Surrogate-model predictions

Crystal; Symmetry; Case; Theory; Result
diamond cubic Si; Fd-3m; In on Si's site next to interstitial vanadium (V, which isn't a vacancy); ML-HSE; binding energy for neutral defects (energy cost of separating the pair) 1.54 eV
α-Al2O3; -; Sn in place of one Al atom next to an Y_Al substitution; ML-estimated HSE06; binding energy, neutral complex from neutral partners 0.13 eV
monoclinic HfO2; -; interstitial K and a vacant Hf site on neighbouring sites; estimated HSE06; complex binding energy, v_Hf(-4) + K_i(+1) → v_Hf–K_i(-3) 3.35 eV
crystalline InGaZnO4, with Ga and Zn ordered in rows; -; Sr on the Zn sublattice and an interstitial F atom on neighbouring sites; surrogate HSE06; binding energy (positive if they attract) (Sr_Zn(0) + F_i(-1) → Sr_Zn–F_i(-1)) 0.65 eV